Estimates for ideal, clean interfaces

1. Pbca ZnAs(001) on P21/m HfSe3(101): ML-estimated r2SCAN+rVV10 interface separation energy 0.44 J m-2